compound; space group; theory; result
Ni2CrO5; I41/amd; ML-HSE06; lead of parallel spins over the best other order -27 meV per magnetic atom
Sc2PdTeO6; P21/c; ML-r2SCAN; hydrostatic bulk modulus 143 GPa
LaPdAl3; I4mm; ML-r2SCAN; permittivity at 633 nm (ε1) -5